Machine-learning estimates, not calculations

Within ML-estimated r2SCAN+rVV10, NbAs(001)/NiTiO₃(101̄1) (remark: this method failed a lab check: work of separation) is found to have a work per unit area to separate the interface into two free surfaces of 2.45 J/m^2.
PdCu₃(111)/YNiBi(110) was studied in ML-estimated r2SCAN+rVV10 (remark: this method failed a lab check: work of separation), where its work per unit area to separate the interface into two free surfaces equals 2.4 J/m^2.
Co₂MnSn(111)/ScTe(101̄3) was studied in ML-estimated r2SCAN+rVV10, where its work per unit area to separate the interface into two free surfaces equals 2.99 J/m^2.
Within ML-estimated r2SCAN+rVV10, NbSi₂(0001)/Hf₅Ge₃(0001) is found to have a work per unit area to separate the interface into two free surfaces of 3.74 J/m^2.
HfGe₂(010)/Sb₂S₃(100) was studied in ML-estimated r2SCAN+rVV10 (remark: this method failed a lab check: work of separation), where its work per unit area to separate the interface into two free surfaces equals 1.33 J/m^2.
Within ML-estimated r2SCAN+rVV10, FePt(001)/BaSiO₃(001) (remark: this method failed a lab check: work of separation) is found to have a work per unit area to separate the interface into two free surfaces of 0.82 J/m^2.
Cmcm CaAg(010) on P63/mmc NiAs(10-11) was studied in ML-estimated r2SCAN+rVV10, where its work per unit area to separate the interface into two free surfaces equals 2.06 J/m^2.
Ta₂C(101̄0)/LuRh₂(110) was studied in ML-estimated r2SCAN+rVV10, where its work per unit area to separate the interface into two free surfaces equals 5.15 J/m^2.